Approximate values from a learned model (not calculations).

We ran ML-r²SCAN+rVV10 with HSE06 band edges on tetragonal Ti$_{5}$Si$_{4}$ (101)/tetragonal AlInAs$_{2}$ (100) [zincblende (110)] (remark: this method failed a lab check) and found that its electron barrier height is 0.42 eV.
We ran ML-r²SCAN+rVV10 on hexagonal Be (0001) on top of rhombohedral NaBiO$_{3}$ (0001) (remark: this method failed a lab check) and found that its W$_{sep}$ is 3.57 J/m2.
We ran ML-r²SCAN on a neutral O vacancy in PbMgGe2O7 (Imma) (O-rich) and found that its E$_{f}$ is 1.81 eV.
We ran ML-r²SCAN+rVV10 on amorphous TaBO$_{x}$ (Ta:B = 51:49) (remark: a learned potential made the glass) and found that its modulus of elasticity in tension is 69 GPa.
We ran ML-r²SCAN+rVV10 on tetragonal ZnF$_{2}$ (100) on top of cubic InSb (110) (remark: this method failed a lab check) and found that its W$_{sep}$ is 0.61 J/m2.
We ran ML-r²SCAN on Ti$_{4}$Mo (I4/m) and found that its free-carrier plasma frequency is 3.44 eV.
When single-layer BiOI contacted by RuO$_{2}$ (110) is calculated with ML-r²SCAN+rVV10 with HSE06 band edges (remark: this method failed a lab check), the electron barrier height is 0.28 eV.
When SrCa$_{2}$(VO$_{4}$)$_{2}$ (R$\bar{3}$) is calculated with ML-HSE, the static dielectric constant κ is 16.8.
When a substitutional Au impurity at the As site (Au$_{As}$) in Ca$_{2}$SrAs$_{4}$ (Fdd2) is calculated with ML-HSE (remark: further charges may be stable), the E(0/1-) - E$_{VBM}$ is 0.84 eV.
We ran ML-r²SCAN on ordered Ti$_{0.5}$Hf$_{0.5}$ (P$\bar{6}$m2) and found that its K$_{0}$ is 111 GPa.
When Tl$_{3}$Ni$_{11}$Sb$_{4}$P$_{6}$S$_{4}$ (R3m) is calculated with ML-r²SCAN+rVV10, the K$_{0}$ is 61 GPa.
When amorphous Ta58Si39Fe3 oxide is calculated with ML-r²SCAN with HSE06's shift (remark: a learned potential made the glass; this method failed a lab check), the predicted optical band gap (Tauc) is 4.92 eV.